Estimates, from a fitted model

# ML-estimated fundamental gap [eV]; ML-estimated atomic volume [Å^3]
Ag0.95Na0.05NbO3 = 2.81 12.21
Cs2Pb0.99Ga0.01Cl5.99 = 3.02 31.7
Ge0.03Zr0.97O2 = 5.42 11.37
HgS0.9Se0.1 (#186) = 1.02 25.1
Tl2BiAlTe4 = 0.63 32.7
Nd3RbGeO7 = 4.83 15.61
CrCsAs2Se7 = 1.17 28.4
Cu2.7Mn0.3Bi6S10I = 0.77 24.1
Sn2K6S7 = 2.90 30.2
RbZn4In5Te12 = 1.54 33.1
Pb2GdYb3O8 = 3.52 15.04
PtGd3Rb6K5Cl24 = 3.51 31.5
POBr0.8I0.2 = 3.19 24.2
HfTeO5 = 3.76 12.09
NiFeN3 = 0.89 9.64
Ba3Mn0.9Ni1.1O6 = 1.73 14.96
HoFe0.6Cr0.4O3 (#62) = 1.91 11.21
ZnBr0.05Cl1.95 = 6.17 25.7
OsFeSr2O6 = 1.14 12.23
Ge9H3N7 = 2.60 14.75
SnYbNaSe4 = 1.36 27.5
Bi2Hg3Te2Br8 = 2.45 32.9
Sb3Te3PdCl5 = 1.39 29.0
ZrCa2S4 = 2.43 24.2